Machine-learned estimates follow: all values approximate what the named method would give, and none is a calculation or measurement. Some random noise has been added.

Using ML-HSE06, we find that the pair binding energy (neutral charge states, negative if unbound) for one Pt atom in place of a host Ge atom with a single Se atom replacing Ge as its nearest neighbour in SiGe is about 1.50 eV.
As for substitutional Mn on the Si site and the Cu_i defect in adjacent positions in the Si lattice, the neutral binding energy (referenced to the two isolated neutral defects, positive if pairing is favoured) with ML-HSE06 comes out at 1.96 eV.
As for a single B interstitial and a single Au atom replacing Ge side by side in germanium, the neutral-state binding energy with ML-HSE06 comes out at about 1.77 eV.
If you need the trap binding energy (last interstitial only, all species neutral, positive if trapped) for germanium containing an extra Pt atom between lattice sites attached to a vacant site bordered by four B in substitutional positions, ML-HSE06 gives 3.8 eV.
Modelling an extra Co atom between lattice sites paired with interstitial Nb at nearest-neighbour distance in germanium with ML-HSE06, one finds that the neutral-pair binding energy is 1.61 eV.
ML-HSE06 | the defect in Si made by adding the Pd interstitial to the vacancy-centred InV cluster | capture energy (drop in energy on adding one neutral interstitial to the neutral cluster) | about 3.35 eV
Within ML-HSE06, the neutral-pair binding energy (positive when the pair is more stable than its separate neutral parts) for Zr on the Ge sublattice next to Ta occupying one Ge site in SiGe comes to 1.0 eV.
At the ML-HSE06 level, the pair stabilization energy (energy saved by combining two neutral defects into a neutral complex) for the nearest-neighbour configuration of a single As atom replacing Ge and one Ag atom in place of a host Si atom in SiGe, ordered as zinc blende (the real alloy is random) is about 1.4 eV.
Next is the nearest-neighbour configuration of an extra Cl atom between lattice sites and a substitutional Hf atom in germanium (remark: all defects neutral), where ML-HSE06 puts the defect-defect binding energy at 1.40 eV.
The ML-HSE06 value of the interstitial binding energy (relative to the existing neutral cluster and a distant neutral interstitial, positive if bound) for the complex formed when one O atom in an interstitial position joins a monovacancy with three P substituted in its first shell in germanium is about 1.7 eV.
For a system consisting of one Au atom in an interstitial position attached to the Sn3V complex in Si (Fd-3m), the ML-HSE06 sequential binding energy (energy with which the preformed neutral cluster holds one further neutral interstitial) is 3.6 eV.
In the case of the defect in germanium made by adding the W_i defect to a vacancy whose nearest neighbours include one Zn, the incremental binding energy (separate cluster and interstitial minus the combined complex, all neutral) from ML-HSE06 is 2.9 eV.
Estimated incremental interstitial binding energy for the C_i defect attached to a dopant-vacancy complex of composition Se3V in Ge (Fd-3m) (remark: all defects neutral) (ML-HSE06): about 0.9 eV.
Estimated binding energy for interstitial Nb and interstitial W side by side in silicon (remark: all defects neutral) (ML-HSE06): 0.76 eV.
Entry for Ru occupying one Ge site and Sn on the Ge sublattice side by side in Ge (Fd-3m) (remark: all defects neutral): ML-HSE06 defect-defect binding energy = 0.06 eV.
As for interstitial Cl attached to the vacancy-centred AlV cluster in Si (Fd-3m), the interstitial trapping energy (energy before capture minus energy after, neutral charge states throughout) with ML-HSE06 comes out at 4.0 eV.
The ML-HSE06 data give the stepwise interstitial binding energy for silicon containing interstitial S attached to a vacancy decorated with three Ga on adjacent substitutional sites (remark: all defects neutral) as about 6.0 eV.
